{"compound": "SrPt2", "space_group": "Cmmm", "method": "ML-r²SCAN", "compression modulus [GPa]": 121}
{"compound": "Ga3AlNb12O36", "space_group": "Cm", "method": "ML-r²SCAN", "estimated Eg [eV]": 2.9}